Estimates from a network trained on simulations for possibly hypothetical materials:

| compound | symmetry | case | method | result |
|---|---|---|---|---|
| (111) Pa2Eu2O7 surface | Fd-3m | - | an ML model of the study of adsorption in HSE06 (starting from r2SCAN's structures) | adsorption energy of CO by HSE06 -0.70 eV |
| (100) Bi3SnTi4S8 surface | P-42m | - | an ML model of the study of adsorption in HSE06 (starting from r2SCAN's structures) | adsorption energy of H by HSE06 -0.12 eV |
| (010) Pt9Ag4Hf2 surface | Cmmm | - | ML-r²SCAN | adsorption energy of H by r2SCAN -0.31 eV |
| Te | Im-3m | (110) surface | ML-RPBE | adsorption energy of N by RPBE 2.15 eV |